Estimates, from a fitted model

Columns: ML-estimated formation energy [eV per atom]; ML-estimated characteristic Debye temperature [K]
ordered Zr<sub>0.9</sub>Ti<sub>0.1</sub>S<sub>2</sub> (No. 12), -1.73, 281
Co<sub>3</sub>Al, -0.25, 418
Ba<sub>2</sub>GeF<sub>6</sub>, -3.51, 257
Zn<sub>17</sub>Ti<sub>2</sub>, -0.16, 348
Ca<sub>2</sub>H<sub>3</sub>I, -0.95, 334
NaSb<sub>2</sub>, -0.26, 175
FeAl<sub>2</sub>Te<sub>4</sub>, -0.49, 200
LiBrO<sub>3</sub>, -0.74, 322